Formula, Space group, Case, Theory, Remark, (0/-) charge transition level above the VBM [eV]
AgZn2InS4, I-42m, Ag vacancy, ML-HSE06, further charges may be stable, 0.1
K4SnO4, P-1, O self-interstitial (O_i), ML-HSE06, further charges may be stable, 2.5
rocksaline MgWN2, -, Zn at the N position (ZnN), ML-r2SCAN with HSE06 band edges, further charges may be stable, 0.5
CaSc2Te4, Pnma, Ca on Sc's site, ML-DD-RSH-CAM, further charges may be stable, 0.0
CaO2, C2/c, H at an interstitial site (H_i), ML-r2SCAN with HSE06 band edges, further charges may be stable, 1.5
Mg2RhH5, P4/nmm, Rh-site vacancy (VRh), ML-r2SCAN with HSE06 band edges, further charges may be stable, 0.9
Ra2OsO6, Fm-3m, N at the O position (NO), ML-HSE06, further charges may be stable, 1.9
brownmillerite Sr2ScGaO5, -, Li at the Sr position (LiSr), ML-DD-RSH-CAM, further charges may be stable, 1.6
Cu2CdGeTeSe3, Cm, Li at the Cd position (LiCd), ML-HSE06, further charges may be stable, 0.0
BaMgF4, Cmc21, F self-interstitial (F_i), ML-r2SCAN with HSE06 band edges, further charges may be stable, 2.5
MgWO3F2, Cmcm, O on F's site, ML-HSE06, further charges may be stable, 2.4
SnNb2O6, C2/c, In at the Sn position (InSn), ML-DD-RSH-CAM, further charges may be stable, 1.5
LiInMo3O8, P3m1, Li-site vacancy (VLi), ML-HSE06, further charges may be stable, 0.7
SiSe2, P21/c, interstitial Si, ML-HSE06, further charges may be stable, 2.4
MgCdTe2, P-4m2, Fe on Cd's site, ML-r2SCAN+rVV10 with HSE06 band edges, further charges may be stable, 2.2
Sc2OCl3, C2/m, W at the Cl position (WCl), ML-HSE06, further charges may be stable, 1.1